Learned estimates of DFT results for possibly hypothetical materials:

Calculations on LuGaS2 (space group #33) with ML-r²SCAN yield a shear modulus G of 30.3 GPa.
Calculations on Ag2ZrSe3 (space group #12) with ML-r²SCAN (remark: without LO-TO splitting) yield a highest phonon wavenumber at q = 0 (without LO–TO splitting) of 233 cm^-1.
Calculations on Ge7H5NSSe (space group #14) with ML-r2SCAN+rVV10 yield an effective mass of a hole (m*h) of 0.88 m_e.
Calculations on Ta3S4 (space group #12) with ML-r²SCAN yield a predicted bandgap of 0.00 eV.